ML estimates for materials that may not exist (not first-principles results):

Calculations on KSnTe (space group Pca21) with ML-r²SCAN yield an interband ε2 (3 eV) of 7.9.

Calculations on C20H28AuS6 (space group P-1) with ML-r2SCAN+rVV10 yield an interband ε2 (3 eV) of 0.78.

With ML-r²SCAN, we obtain for Cu6Sb6Sn (space group Immm, orthorhombic) an interband ε2 (3 eV) of 11.8.

Calculations on Ti2ZrSbO8 (space group Cmmm, orthorhombic) with ML-r2SCAN+U yield an interband ε2 (3 eV) of 0.95.

Calculations on CaBe13 (space group P-3m1, trigonal) with ML-r²SCAN yield an interband ε2 (3 eV) of 13.2.

With ML-r²SCAN, we obtain for AuIr4Zn3 (space group R-3m, rhombohedral) an interband ε2 (3 eV) of 12.5.

Calculations on Rh4PtSb (space group P6/mmm, hexagonal) with ML-r²SCAN yield an interband ε2 (3 eV) of 14.4.

Calculations on Er3Au2Al4 (space group C2/m, monoclinic) with ML-r²SCAN yield an interband ε2 (3 eV) of 11.0.

With ML-r²SCAN, we obtain for PtSCo2 (space group Pmmm, orthorhombic) an interband ε2 (3 eV) of 13.3.

With ML-r²SCAN, we obtain for Ba4Ca4Mg (space group Pca21, orthorhombic) an interband ε2 (3 eV) of 3.05.

With ML-r²SCAN, we obtain for Sr4NiCr3O12 (space group Im-3m) an interband ε2 (3 eV) of 3.57.

With ML-r2SCAN+rVV10, we obtain for AlZr4N3 (space group P63/mmc, hexagonal) an interband ε2 (3 eV) of 9.1.